compound; space group; method; estimated band-gap energy [eV]
LaMg2ZnSb2P; C2/m; ML-G0W0 with spin-orbit coupling; 0.80
Ca4B6O13; I-43m; ML-DD-r²SCANH; 8.83
InF3; #62; ML-DD-r²SCANH with spin-orbit coupling; 9.35
SnCs2K2Br6; #2; ML-HSE06; 3.93
ZrZn7Cd24O32; #8; ML-HSE06; 0.00
Be2HfF8; P4/nnc; ML-HSE06; 9.39
AuTlI2; #166; ML-HSE06; 2.81
In2Na4Se5; #33; ML-HSE06+D3; 2.35
NaGaAlH6; C2; ML-HSE06; 4.09
RhScO3; #14; ML-HSE06; 3.02
Zr15CeCa16O48; #2; ML-DD-r²SCANH with spin-orbit coupling; 5.55
CdYCsSe3; #63; ML-DD-RSH-CAM with spin-orbit coupling; 3.70
BaAgP; I41md; ML-HSE06; 0.77
Ba4Nb2O9; P63/m; ML-DD-RSH-CAM; 6.67
ScS2; #137; ML-HSE06; 0.04
GaZnFrO3; #122; ML-G0W0 with spin-orbit coupling; 4.43